Rough figures, taken from calculations and perturbed at random

{"formula": "4H-SiC", "case": "(Si(C)–O(i)) defect complex", "xc": "approximate HSE06", "binding energy (Si(C)[0] + O(i)[0] -> (Si(C)–O(i))[0], positive if bound) [eV]": 0.4}
{"formula": "bixbyite In2O3", "case": "(C(O)–H(i)) defect complex", "xc": "approximate HSE06", "remark": "C_O–H_i(+7) may not be converged; C_O(+6) may not be converged", "binding energy (C(O)[6+] + H(i)[+] -> (C(O)–H(i))[7+], positive if bound) [eV]": -1.76}
{"formula": "zinc-blende ZnSe", "case": "(Li(Zn)–V(Zn)) defect complex", "xc": "approximate HSE06", "remark": "Li_Zn–v_Zn can rearrange into a lower defect", "binding energy (Li(Zn)[-] + V(Zn)[0] -> (Li(Zn)–V(Zn))[-], positive if bound) [eV]": 0.68}
{"formula": "diamond cubic Si", "sg": "Fd-3m", "case": "In on Si's site next to a vacancy of Si", "xc": "approximate HSE06", "binding energy (In(Si)[-] + V(Si)[0] -> (In(Si)–V(Si))[-], positive if bound) [eV]": 2.19}
{"formula": "2H-MoS2", "case": "(Cl(S)–V(Mo)) defect complex", "xc": "approximate HSE06", "binding energy (Cl(S)[+] + V(Mo)[2-] -> (Cl(S)–V(Mo))[-], positive if bound) [eV]": 2.15}
{"formula": "alpha-quartz SiO2", "sg": "P3221", "case": "Hf on Si's site next to interstitial O", "xc": "approximate HSE06", "binding energy (Hf(Si)[0] + O(i)[2-] -> (Hf(Si)–O(i))[2-], positive if bound) [eV]": 1.13}
{"formula": "monoclinic Ga2O3", "case": "(F(O)–V(Ga)) defect complex", "xc": "approximate HSE06", "remark": "v_Ga can rearrange into a lower defect", "binding energy (F(O)[+] + V(Ga)[0] -> (F(O)–V(Ga))[+], positive if bound) [eV]": 0.83}
{"formula": "wurtzite GaN", "sg": "P63mc", "case": "C on N's site next to Li on Ga's site", "xc": "approximate HSE06", "remark": "C_N–Li_Ga can rearrange into a lower defect", "binding energy (EF at the CBM, positive if bound) [eV]": -1.67}
{"formula": "tetragonal SrTiO3", "sg": "I4/mcm", "case": "Mg on Ti's site next to a vacancy of Sr", "xc": "approximate HSE06", "remark": "sensitive to the host's soft mode; the perfect host can distort, which the reference lacks; the host may rearrange around Mg_Ti–v_Sr(0); the host may rearrange around Mg_Ti(0); the host may rearrange around v_Sr(0)", "binding energy (neutral pair from neutral constituents, positive if bound) [eV]": 0.58}
{"formula": "diamond-cubic Ge", "sg": "Fd-3m", "case": "(F(i)–O(i)) defect complex", "xc": "approximate HSE06", "binding energy (neutral pair from neutral constituents, positive if bound) [eV]": 0.63}
{"formula": "zinc-blende GaAs", "case": "(Si(Ga)–Te(As)) defect complex", "xc": "approximate HSE06", "binding energy (EF at the VBM, positive if bound) [eV]": -0.06}
{"formula": "2H-WSe2", "sg": "P6_3/mmc", "case": "(N(Se)–Nb(W)) defect complex", "xc": "approximate HSE06", "binding energy (EF at the VBM, positive if bound) [eV]": 0.34}
{"formula": "A-type La2O3", "case": "(N(O)–Si(La)) defect complex", "xc": "approximate HSE06", "remark": "the host may rearrange around N_O(+1)", "binding energy (N(O)[+] + Si(La)[+] -> (N(O)–Si(La))[2+], positive if bound) [eV]": 0.9}
{"formula": "monoclinic HfO2", "sg": "P21/c", "case": "Nb on Hf's site next to Si on Hf's site", "xc": "approximate HSE06", "binding energy (Nb(Hf)[0] + Si(Hf)[0] -> (Nb(Hf)–Si(Hf))[0], positive if bound) [eV]": 0.26}
{"formula": "CaF2", "sg": "Fm-3m", "case": "vacancy of F next to interstitial H", "xc": "approximate HSE06", "remark": "the atom fills the vacancy", "binding energy (neutral pair from neutral constituents, positive if bound) [eV]": 3.75}
{"formula": "cubic Y2O3", "sg": "Ia-3", "case": "(V(O)–H(i)) defect complex", "xc": "approximate HSE06", "remark": "the atom fills the vacancy", "binding energy (neutral pair from neutral constituents, positive if bound) [eV]": 3.59}
{"formula": "wurtzite AlN", "sg": "P63mc", "case": "Be on Al's site next to Ga on Al's site", "xc": "approximate HSE06", "binding energy (EF at the VBM, positive if bound) [eV]": 0.34}
{"formula": "InGaZnO4", "sg": "P2/m", "case": "(Mg(Zn)–W(In)) defect complex, atomically ordered alloy", "xc": "approximate HSE06", "remark": "Mg_Zn–W_In(+3) may not be converged; W_In(+3) may not be converged", "binding energy (Mg(Zn)[0] + W(In)[3+] -> (Mg(Zn)–W(In))[3+], positive if bound) [eV]": -0.19}
{"formula": "zinc-blende SiGe", "case": "(P(Ge)–P(Ge)) defect complex, atomically ordered alloy", "xc": "approximate HSE06", "remark": "P_Ge–P_Ge can rearrange into a lower defect", "binding energy (P(Ge)[+] + P(Ge)[+] -> (P(Ge)–P(Ge))[2+], positive if bound) [eV]": -0.62}
{"formula": "m-ZrO2", "case": "(Nb(Zr)–O(i)) defect complex", "xc": "approximate HSE06", "remark": "Nb_Zr–O_i(+1) is lower with its parts further apart", "binding energy (Nb(Zr)[+] + O(i)[0] -> (Nb(Zr)–O(i))[+], positive if bound) [eV]": 0.26}
{"formula": "wurtzite BeO", "sg": "P6_3mc", "case": "(F(O)–V(Be)) defect complex", "xc": "approximate HSE06", "binding energy (neutral pair from neutral constituents, positive if bound) [eV]": 8.15}